Estimated by a model fitted to DFT

surrogate r²SCAN+rVV10 predicts that hexagonal ZnS(0001)A [4H polytype] covered by orthorhombic Cu2SnTe3(101) (remark: this method failed a lab check: work of separation) has a separation work of 0.8 J/m2.

surrogate r²SCAN+rVV10 predicts that cubic AlP(100) covered by cubic Ni(100) (remark: this method failed a lab check: work of separation) has a separation work of 3.6 J/m2.

surrogate r²SCAN+rVV10 predicts that monoclinic Y2SiO5(11-1) covered by orthorhombic RuAl2(001) has a separation work of 1.4 J/m2.

surrogate r²SCAN+rVV10 predicts that cubic ScNi2(111) covered by hexagonal Mg(0001) has a separation work of 2.7 J/m2.

surrogate r²SCAN+rVV10 predicts that orthorhombic PdP2O6(210) covered by trigonal La2O2S(01-11) has a separation work of 1.7 J/m2.

surrogate r²SCAN+rVV10 predicts that P6/mmm FeSn(0001) on P63/mmc Ti2GaC(0001) has a separation work of 4.3 J/m2.

surrogate r²SCAN+rVV10 gives cubic LiZnN(110) covered by cubic BeTe(110) a separation work of 0.9 J/m2.

surrogate r²SCAN+rVV10 predicts that hexagonal AgCoO2(0001) covered by hexagonal MoS2(0001) has a separation work of 1.1 J/m2.

surrogate r²SCAN+rVV10 gives hexagonal MgB2(10-10) covered by cubic Ac(100) a separation work of 3.3 J/m2.

surrogate r²SCAN+rVV10 predicts that triclinic Fe3Al2Si3(001) covered by orthorhombic RuAl2(001) has a separation work of 3.3 J/m2.

surrogate r²SCAN+rVV10 gives SnSe(100) [Pnma] covered by hexagonal CaAgP(10-10) a separation work of 1 J/m2.

surrogate r²SCAN+rVV10 predicts that cubic InTe(110) covered by hexagonal Ru(10-10) has a separation work of 2.6 J/m2.

surrogate r²SCAN+rVV10 gives tetragonal Ca2ZnN2(110) covered by rhombohedral NaN3(11-20) a separation work of 0.4 J/m2.

surrogate r²SCAN+rVV10 predicts that tetragonal La2Pd2O5(110) covered by orthorhombic CrB4(001) (remark: this method failed a lab check: work of separation) has a separation work of 2.1 J/m2.

surrogate r²SCAN+rVV10 predicts that P63/mmc Sr(0001) on P63mc CuI(0001)B (remark: this method failed a lab check: work of separation) has a separation work of 1.1 J/m2.

surrogate r²SCAN+rVV10 predicts that P-6m2 WN(10-10) on P4/nmm AgLaOS(102) (remark: this method failed a lab check: work of separation) has a separation work of 1.1 J/m2.

surrogate r²SCAN+rVV10 predicts that Pm-3m LaCd(110) on R-3m Ba3V2O8(0001) (remark: this method failed a lab check: work of separation) has a separation work of 0.7 J/m2.

surrogate r²SCAN+rVV10 gives cubic ZnAl2O4(111) covered by cubic InTe(111) (remark: this method failed a lab check: work of separation) a separation work of 1.7 J/m2.

surrogate r²SCAN+rVV10 predicts that Pm-3m MgPd(111) on P63/mmc Zr3Al3C5(0001) has a separation work of 2.8 J/m2.

surrogate r²SCAN+rVV10 gives rhombohedral LaCuO2(01-12) covered by cubic CsPbCl3(100) a separation work of 0.7 J/m2.

surrogate r²SCAN+rVV10 predicts that hexagonal Ti(10-11) covered by hexagonal LaCu2(10-11) has a separation work of 2.9 J/m2.

surrogate r²SCAN+rVV10 predicts that Sn(100) deposited on rock salt-structured TiC(110) (remark: this method has passed no lab check, and failed one on pairs that react) has an ideal work of separation (W_sep) of 2.5 J/m2.

surrogate r²SCAN+rVV10 gives Fm-3m Au(111) on P63/mmc PtSn(10-11) a separation work of 2.2 J/m2.

surrogate r²SCAN+rVV10 gives tetragonal Zr9S2(001) covered by orthorhombic NbB(010) a separation work of 4.3 J/m2.